Estimates for ideal, clean interfaces

- monoclinic Ba2Bi2O5(100) with a rhombohedral Y2C(0001) overlayer: ML-predicted r2SCAN+rVV10 (remark: this method failed a lab check: work of separation) W_sep 3.2 J m-2
- orthorhombic Fe3Al2Si4(010) with a tetragonal Nb3Si2(100) overlayer: ML-predicted r2SCAN+rVV10 W_sep 4.1 J m-2
- cubic BAs(110) with a cubic Ag2O(110) overlayer: ML-predicted r2SCAN+rVV10 W_sep 2 J m-2
- Cmcm Y3Ge4(001) on Cmcm InPO4(011): ML-predicted r2SCAN+rVV10 (remark: this method failed a lab check: work of separation) W_sep 1.9 J m-2